Properties predicted by machine learning

When ScZrAl (I4mm) is calculated with ML-r2SCAN, the mean interband ε2 from 800 to 2500 nm is 37.4.